# Output of a DFT surrogate for known or invented materials

[ML-r2SCAN meta-GGA] La5Zn4Ga in #123: square root of the mean-square Fermi velocity = 3.67 ×10⁵ m/s